Machine-learning estimates, not calculations

interface between Ag(111) and B-terminated ZrB2(0001) by ML-estimated r2SCAN+rVV10 (remark: this method has passed no lab check, and failed one on pairs that react) -> ideal work of separation (W_sep) 2.91 J/m^2
Fm-3m Al(110) on Pnma La2TiO5(100) by ML-estimated r2SCAN+rVV10 (remark: this method failed a lab check: work of separation) -> separation work 1.62 J/m^2
I4/mmm Ba4As2O(001)/R-3m B(01-12) junction by ML-estimated r2SCAN+rVV10 -> separation work 1.85 J/m^2
Im-3m Ta(100)/Fm-3m Rb2O(110) junction by ML-estimated r2SCAN+rVV10 (remark: this method failed a lab check: work of separation) -> separation work 1.65 J/m^2
P6/mmm TiB2(0001) on I4/mcm Ir3Si(101) by ML-estimated r2SCAN+rVV10 -> separation work 6.6 J/m^2
I-42d CuInTe2(001) on F-43m TbNiSb(100) by ML-estimated r2SCAN+rVV10 -> separation work 1.58 J/m^2
interface between Sr(001) and SrVO3(110) by ML-estimated r2SCAN+rVV10 (remark: this method has passed no lab check, and failed one on pairs that react) -> ideal work of separation (W_sep) 1.61 J/m^2
Pm-3m TmAu(111)/P6_3/mmc Mg(0001) junction by ML-estimated r2SCAN+rVV10 -> separation work 1.83 J/m^2
Fm-3m Pt(100)/Pm-3m KTaO3(100) junction by ML-estimated r2SCAN+rVV10 (remark: this method failed a lab check: work of separation) -> separation work 0.65 J/m^2
I-42d AgGaSe2(110)/I-42d MgGeAs2(110) junction by ML-estimated r2SCAN+rVV10 -> separation work 1.16 J/m^2
P2_1/c Sr2B2O5(001)/R-3 Ba2BiSbO6(11-20) junction by ML-estimated r2SCAN+rVV10 -> separation work 0.71 J/m^2
P6_3/mmc AuSn(0001)/Fm-3m KF(100) junction by ML-estimated r2SCAN+rVV10 (remark: this method failed a lab check: work of separation) -> separation work 0.25 J/m^2